Estimates for ideal, clean interfaces

When P63/mcm Y5Si3(0001) on P63/mcm Zr5Al3C(0001) is calculated with ML-predicted r²SCAN+rVV10, the interface separation energy is 3 J/m².
We ran ML-predicted r²SCAN+rVV10 on Ta₂Se(001) on a PbS(100) substrate (remark: this method failed a lab check: work of separation) and found that its interface separation energy is 0.4 J/m².
We ran ML-predicted r²SCAN+rVV10 on Pb(001) on TaN(10−10) (tungsten carbide structure) (remark: this method has passed no lab check, and failed one on pairs that react) and found that its work of interfacial separation per unit area is 0.8 J/m².
When I41md NbP(101) on Cmcm YGe(010) is calculated with ML-predicted r²SCAN+rVV10, the interface separation energy is 2.6 J/m².
We ran ML-predicted r²SCAN+rVV10 on VRh₃(111) on a Cu₃Al(100) substrate and found that its interface separation energy is 4.5 J/m².
When LaInO₃(100) on a MgAl₂O₄(110) substrate is calculated with ML-predicted r²SCAN+rVV10, the interface separation energy is 2.8 J/m².
When SnS₂(0001) on a monoclinic BiVO₄(110) substrate is calculated with ML-predicted r²SCAN+rVV10, the interface separation energy is 0.3 J/m².
We ran ML-predicted r²SCAN+rVV10 on AuZn(110) on an Al(100) substrate and found that its interface separation energy is 2.2 J/m².
We ran ML-predicted r²SCAN+rVV10 on P63/mmc Tb(0001) on Fd-3m YIr2(111) and found that its interface separation energy is 4.1 J/m².
When ThO₂(110) on a BaSnO₃(110) substrate is calculated with ML-predicted r²SCAN+rVV10, the interface separation energy is 1.5 J/m².
When I-42m Cu2CdGeSe4(001) on Fm-3m PbS(110) is calculated with ML-predicted r²SCAN+rVV10, the interface separation energy is 0.6 J/m².
We ran ML-predicted r²SCAN+rVV10 on ZnTe(110) on a RbO(011) substrate and found that its interface separation energy is 0.2 J/m².
When HfSi₂(010) on an InNbO₄(110) substrate is calculated with ML-predicted r²SCAN+rVV10 (remark: this method failed a lab check: work of separation), the interface separation energy is 2.4 J/m².
We ran ML-predicted r²SCAN+rVV10 on TiSe₂(0001) on a LaSe(100) substrate and found that its interface separation energy is 1.6 J/m².
When Pt(110) on a NiSi₂(111) substrate is calculated with ML-predicted r²SCAN+rVV10, the interface separation energy is 4.5 J/m².
When Pm-3m Ti3AlC(110) on P4/mbm V3B2(201) is calculated with ML-predicted r²SCAN+rVV10, the interface separation energy is 4.8 J/m².
When Ta₄AlC₃(0001) on a V₂O₅(001) substrate is calculated with ML-predicted r²SCAN+rVV10 (remark: this method failed a lab check: work of separation), the interface separation energy is 3.2 J/m².
We ran ML-predicted r²SCAN+rVV10 on R-3m Y2C(0001) on R-3m AgInO2(01-12) (remark: this method failed a lab check: work of separation) and found that its interface separation energy is 3.7 J/m².
When I41md TaAs(101) on Cmcm CaPtO3(001) is calculated with ML-predicted r²SCAN+rVV10 (remark: this method failed a lab check: work of separation), the interface separation energy is 1.6 J/m².
When P-62m TaN(10-11) on I41/amd ScVO4(100) is calculated with ML-predicted r²SCAN+rVV10 (remark: this method failed a lab check: work of separation), the interface separation energy is 1.7 J/m².
When Fm-3m YB12(111) on F-43m InSb(111)A is calculated with ML-predicted r²SCAN+rVV10 (remark: this method failed a lab check: work of separation), the interface separation energy is 1.7 J/m².
We ran ML-predicted r²SCAN+rVV10 on the Sc(0001)/TaN(101̄1) (ε-TaN structure) interface (remark: this method has passed no lab check, and failed one on pairs that react) and found that its work of interfacial separation per unit area is 4.1 J/m².
When I41md NbAs(101) on Fm-3m K2PdCl6(111) is calculated with ML-predicted r²SCAN+rVV10 (remark: this method failed a lab check: work of separation), the interface separation energy is 1.8 J/m².
When P6/mmm NbAu2(10-10) on Pbcn W2C(101) is calculated with ML-predicted r²SCAN+rVV10, the interface separation energy is 5.5 J/m².
When PtSn₂(110) on a ZnSnP₂(110) substrate is calculated with ML-predicted r²SCAN+rVV10 (remark: this method failed a lab check: work of separation), the interface separation energy is 1 J/m².
We ran ML-predicted r²SCAN+rVV10 on Ti₅Te₄(110) on an Ir₃Si(001) substrate and found that its interface separation energy is 2.5 J/m².
When Mg(101̄0) on an YbIn(110) substrate is calculated with ML-predicted r²SCAN+rVV10, the interface separation energy is 1.6 J/m².
When Ag(111) on a ZnTe(110) substrate is calculated with ML-predicted r²SCAN+rVV10 (remark: this method failed a lab check: work of separation), the interface separation energy is 0.8 J/m².
When Cu(100) on an In₂Ge₂O₇(110) substrate is calculated with ML-predicted r²SCAN+rVV10 (remark: this method failed a lab check: work of separation), the interface separation energy is 1.5 J/m².
When PdSb₂(100) on a Co₂AlSi₂(112̄0) substrate is calculated with ML-predicted r²SCAN+rVV10, the interface separation energy is 1.7 J/m².
We ran ML-predicted r²SCAN+rVV10 on the Tl(0001)/Li₂O(111) (antifluorite structure) interface (remark: this method failed a lab check: a work of adhesion's change between two substrates) and found that its work of interfacial separation per unit area is 0.4 J/m².
We ran ML-predicted r²SCAN+rVV10 on P6222 NbSi2(10-10) on Im-3m Mo(110) and found that its interface separation energy is 4.2 J/m².